A fitted model's guesses for known or invented materials.

When SO3 (space group Pna21) is calculated with ML-DFT-r2SCAN (remark: without LO-TO splitting), the top zone-centre optical mode is 1471 1/cm.
We ran ML-DFT-HSE06 on Al2Mg3Si (space group No. 12) and found that its predicted energy gap is 0.00 eV.
When Cs vacancy diffusion in W2InCsO8 (space group No. 164) (ion charge: 1, path: the easiest) is calculated with ML-HSE06 on a learned potential's paths, the migration energy ΔEm is 1.02 eV.
We ran ML-DFT-r2SCAN on Cr2Rh9Cu (space group Pm-3) and found that its K0 is 234 GPa.
We ran ML-r2SCAN+U on Cs2P2O5 (space group No. 12) and found that its effective mass of electrons is 0.92 m_0.
We ran ML-DFT-r2SCAN on amorphous B14Hf12Si10Zr64 (remark: a learned potential made the glass; the modulus is about 15% above a fully relaxed glass's) and found that its elastic modulus is 99 GPa.
We ran ML-DFT-HSE06 on CdAsPF12 (space group No. 215) and found that its clamped-ion dielectric permittivity ε(∞) is 1.87.
We ran ML-r2SCAN+rVV10 on amorphous Ta0.97Ge0.03O2.485 (remark: a learned potential made the glass) and found that its mass density is 7.38 g/cm³.